Surrogate-model predictions

Task: estimate the surrogate HSE06 result for a nearest-neighbor pair of a vacancy on the oxygen site and beryllium at an aluminum site in sapphire (Al2O3).
Answer: complex binding energy, Be_Al(-1) + v_O(+1) → Be_Al–v_O(0) 1.09 eV

Q: What does estimated r2SCAN give for In(N) diffusing via V(N) in WC-type TaN?
A: The migration energy is 5.17 eV.